Estimates, from a fitted model

# ML-estimated volume per atom [Å³ per atom]; ML-estimated melting point [kelvins]; ML-estimated bulk modulus [GPa]
YP3H5NO10 = 11.15, 810, 39.2
V2H = 9.75, 1600, 175
PbMg0.16Ni0.04Nb0.4Ti0.4O3 (space group P4mm) = 13.14, 1400, 89
Gd4OsI4 (space group C2/c) = 33.2, 1400, 30.5
LuPdPb = 21.6, 1400, 98
Rb3CeP2Se8 = 31.5, 1000, 19.0
CoNiCl4O12 = 13.70, 550, 27.4
LaNi4H = 12.95, 1400, 131